ML estimates (not simulated directly):

* Td-WTe$_2$/single-layer ZrNCl: ML-r²SCAN+rVV10 W$_{ad}$ (unrelaxed) 0.22 J/m^2
* Ti(0001)/single-layer ZrNCl: ML-r²SCAN+rVV10 W$_{ad}$ (unrelaxed) 1.57 J/m^2
* TaSe$_2$/single-layer SnS: ML-r²SCAN+rVV10 W$_{ad}$ (unrelaxed) 0.38 J/m^2
* Td-MoTe$_2$/single-layer SnS$_2$: ML-r²SCAN+rVV10 W$_{ad}$ (unrelaxed) 0.24 J/m^2
* monolayer SnSe2 on NbN(100): ML-r²SCAN+rVV10 W$_{ad}$ (unrelaxed) 2.34 J/m^2
* Cr(110)/single-layer HfSe$_2$: ML-r²SCAN+rVV10 W$_{ad}$ (unrelaxed) 1.88 J/m^2
* PdTe$_2$/single-layer Bi$_2$Te$_3$: ML-r²SCAN+rVV10 W$_{ad}$ (unrelaxed) 0.30 J/m^2
* Pt(111)/single-layer GeSe: ML-r²SCAN+rVV10 W$_{ad}$ (unrelaxed) 2.17 J/m^2
* IrTe$_2$/single-layer Bi$_2$Se$_3$: ML-r²SCAN+rVV10 W$_{ad}$ (unrelaxed) 0.29 J/m^2
* Ta(110)/single-layer PtS$_2$: ML-r²SCAN+rVV10 W$_{ad}$ (unrelaxed) 5.37 J/m^2
* monolayer InSe on Mo(100): ML-r²SCAN+rVV10 W$_{ad}$ (unrelaxed) 4.78 J/m^2
* Tl(0001)/single-layer MoSSe (Se side down): ML-r²SCAN+rVV10 W$_{ad}$ (unrelaxed) 0.46 J/m^2